Surrogate-model predictions

Task: estimate the ML-HSE result for the P–vacancy pair moving on the O sublattice in monoclinic HfO2 (singly positive).
Answer: migration barrier 2.61 eV